Surrogate-model predictions

Crystal & Theory & Remark & Result \\
\hline
La2Sn2O7 (100) [Fd-3m] covered by HfSi2 (010) [Cmcm] & ML-r²SCAN+rVV10 & this method failed a lab check: work of separation & interface separation energy 2.9 J m-2 \\
AgMg(110) on HfO2(110) (polar orthorhombic hafnia structure) & ML-r²SCAN+rVV10 & this method failed a lab check: a work of adhesion's change between two substrates & work of interfacial separation per unit area 1.4 J m-2 \\